Estimates, from a fitted model

For each compound: ML-estimated band gap [eV]; ML-estimated shear modulus G [gigapascals]
MoO5Sr2 3.51 38.7
Y1.4La0.6Na0.3O2.92 5.55 62
EuHgSe4Sn 1.79 15.6
C4Cl2O4W 2.32 7.3
Ba2FeGaLiO5 2.15 44.7
K2NO11SbSe2 3.88 14.5
Al2H2HgI2N 3.10 10.3
OOsP 1.66 156